All values below are estimates from a machine-learned model of what the named method would give, not calculations or measurements. Some random noise has been added.

Note on the interface between Os(0001) and Pd2Si(11-21) (Fe2P type) containing boron impurities at 9.4e14 cm⁻² (remark: this method has passed no lab check, and failed one on pairs that react): relaxed work of separation with surrogate r2SCAN+rVV10 is 4.4 J m⁻².
In the surrogate r2SCAN+rVV10 description of the Ir(111)/Ni2B(101) (CuAl2 type) stack with sulfur at 8.4 atoms per nm² between the layers (remark: this method has passed no lab check, and failed one on pairs that react), the relaxed film-substrate work of separation is about 1.8 J m⁻².
At the surrogate r2SCAN+rVV10 level, the relaxed work of adhesion for Y(0001) on HfC(001) (rock salt type) with carbon at a dose of 9.3e14 cm^-2 trapped beneath the film (remark: this method has passed no lab check, and failed one on pairs that react) is 2.02 J m⁻².
For the film-substrate work of separation (including relaxation, with the impurity remaining on the surface where it is more stable) for the Cu(111)/N-ended TaN(0001) (tungsten carbide structure) junction incorporating 7.7e14 atoms/cm² of hydrogen (remark: not checked against measurements), the surrogate DFT-r2SCAN value is 0.4 J m⁻².
According to surrogate r2SCAN+rVV10, the relaxed film-substrate work of separation for the Cu(111)/La2SiO5(100) (X1 oxyorthosilicate type) stack with an amount of carbon equivalent to 1/4 ML between the layers (remark: this method failed a lab check: a work of adhesion's change between two substrates) equals 1.0 J m⁻².
For Ir(001) on Ni2Si(210) (Co2Si type) with 1.06 ML of hydrogen where the two meet (remark: not checked against measurements), the relaxed interfacial work of separation at the surrogate DFT-r2SCAN level of theory is about 2.0 J m⁻².
The surrogate DFT-r2SCAN data give the interfacial work of separation (both surfaces relaxed, impurity retained by the one that binds it more strongly) for Tl(0001) on Ga2O3(100) (β-gallia structure) with magnesium at a coverage of 0.86 ML between them (remark: not checked against measurements) as about 0.82 J m⁻².
Within the surrogate DFT-r2SCAN approximation, the interfacial work of separation (both surfaces relaxed, impurity retained by the one that binds it more strongly) for Cu(001) on TiN(001) (rock salt type) with oxygen impurities at 1.1e15 cm⁻² trapped beneath the film (remark: not checked against measurements) takes the value about 1.3 J m⁻².
Going by surrogate DFT-r2SCAN, the interfacial work of separation for the Al3Sc(111)/Ta2C(01-11) (anti-CdI2 type) interface with oxygen at 0.71 monolayer coverage (remark: not checked against measurements) should be 1.4 J m⁻².
The surrogate DFT-r2SCAN data give the interfacial work of separation for AgMg(110) bonded to Si-ended Ti3SiC2(0001) (312 MAX type) with nitrogen impurities at 1.3e15 cm⁻² in between (remark: not checked against measurements) as 1.0 J m⁻².
We consider an overlayer of Ta(110) on C-ended Ti3AlC(111) (antiperovskite type) with 3.3 atoms/nm² of chlorine at the buried interface (remark: this method has passed no lab check, and failed one on pairs that react), for which the surrogate r2SCAN+rVV10 relaxed film-substrate work of separation is 2.8 J m⁻².
With the surrogate DFT-r2SCAN functional, the relaxed separation work (lower of the values for leaving the impurity on the film or on the substrate) for Al(111) on Zr-ended ZrB2(0001) (aluminium diboride type) with 9.9e14 atoms/cm² of boron where the two meet (remark: not checked against measurements) works out to 3.86 J m⁻².
